Estimates, from a fitted model

Columns: ML-estimated band gap [electronvolts]; ML-estimated volume per atom [Å³]; ML-estimated microhardness [gigapascals]
CsRb(TaSe4)2, 1.5 31 1.29
La$_{1.5}$Dy$_{0.5}$S$_{5}$, 2.1 22 2.78
Co2GeSe6Sr, 1.0 23 3.47
CoLi$_{2}$Se$_{8}$Sn$_{3}$, 1.0 25 1.87
CaNiOS, 1.3 16.0 3.44
Bi$_{0.9}$Y$_{0.1}$F$_{3}$, 4.6 13.7 1.63
FeK$_{3}$Sb$_{3}$Te$_{7}$, 0.53 34 0.80
BaEr$_{1.9}$Zr$_{0.1}$Se$_{4}$, 2.0 28 2.69
CuHgS$_{3}$Sc, 1.6 19.8 2.02
Ga1.03In0.97Se4Hg, 1.7 27 1.84
Hg$_{0.96}$Pt$_{0.04}$I (I4/mmm, no. 139), 2.0 36 0.320
Cs$_{2}$In$_{2}$S$_{6}$Sn, 2.8 30 1.52
La3In0.9Rh0.1Ge0.5S7, 2.3 24 3.63
Cu$_{0.8}$Cd$_{0.2}$GaBr$_{4}$, 3.3 30 1.23
MoS$_{1.59}$Se$_{0.41}$, 1.8 18.2 4.98
Cs$_{0.15}$Tl$_{0.85}$HoS$_{2}$, 2.1 26 1.91